Y2Rh2Au3 (C2/m) / ML-DFT (r2SCAN) / plasma frequency ω_p 3.53 eV
Cs12O3Te2 (P21/m) / ML-r2SCAN+rVV10 / plasma frequency ω_p 0.75 eV